Neural-network predictions for possibly hypothetical materials (not simulated directly).

crystal  space group  functional  estimated Eg [eV]
Bi2 Ge1 S5  Cmm2, no. 35  ML-HSE06 hybrid DFT  1.93